Estimates for ideal, clean interfaces

We ran ML-predicted r2SCAN+rVV10 on the Sr (001)/Y-terminated YB2 (11−21) (aluminium diboride structure) interface (remark: this method has passed no lab check, and failed one on pairs that react) and found that its work of separation is 1.05 J/m².

We ran ML-predicted r2SCAN+rVV10 on the P6_3/mcm Zr5Ge3 (0001)/Im-3m V (111) interface and found that its work of separation is 3.81 J/m².

We ran ML-predicted r2SCAN+rVV10 on the P6_3/mmc Pr (0001)/Pna2_1 MgGeN2 (100) interface (remark: this method failed a lab check: work of separation) and found that its work of separation is 2.26 J/m².

We ran ML-predicted r2SCAN+rVV10 on CuAu(101) on ZnTiO3(0001) (ilmenite structure) (remark: this method failed a lab check: a work of adhesion's change between two substrates) and found that its work of separation is 1.02 J/m².

When P-421m AgYTe2(100) on Fm-3m LiCl(100) is calculated with ML-predicted r2SCAN+rVV10, the work of separation is 0.17 J/m².

When the Cmc2_1 BaMgF4 (010)/Pbam Bi2Al4O9 (100) interface is calculated with ML-predicted r2SCAN+rVV10, the work of separation is 0.77 J/m².

When the P4/mmm TiAlN2 (001) [rock salt (100)]/Pnma LaYO3 (001) interface is calculated with ML-predicted r2SCAN+rVV10 (remark: this method failed a lab check: work of separation), the work of separation is 2.04 J/m².

We ran ML-predicted r2SCAN+rVV10 on the R-3c InF3 (10-14)/F-43m TaRuSb (110) interface and found that its work of separation is 2.18 J/m².

When the P2_13 RhSi (110)/Fm-3m Cu (100) interface is calculated with ML-predicted r2SCAN+rVV10, the work of separation is 2.89 J/m².

When the I-42d ZnCN2 (100)/Fm-3m GeTe (100) interface is calculated with ML-predicted r2SCAN+rVV10, the work of separation is 0.35 J/m².

When the Pnma YF3 (010)/F-43m ZnTe (110) interface is calculated with ML-predicted r2SCAN+rVV10, the work of separation is 0.27 J/m².

When the P4/mmm PdHg (101)/Pm-3m PdCu3 (110) interface is calculated with ML-predicted r2SCAN+rVV10, the work of separation is 2.48 J/m².

We ran ML-predicted r2SCAN+rVV10 on the P6_3/mmc MnSb (10-10)/I4/mmm In (101) interface and found that its work of separation is 1.09 J/m².

When the Cmcm Nb2B3 (010)/P-42_1c Pd4S (001) interface is calculated with ML-predicted r2SCAN+rVV10, the work of separation is 4.74 J/m².

When the Pm-3m TiRe (100)/I4_1md NbAs (001) interface is calculated with ML-predicted r2SCAN+rVV10, the work of separation is 5.07 J/m².

When the P4/mmm BaNb4O6 (001)/Pnma NdScO3 (101) interface is calculated with ML-predicted r2SCAN+rVV10 (remark: this method failed a lab check: work of separation), the work of separation is 2.07 J/m².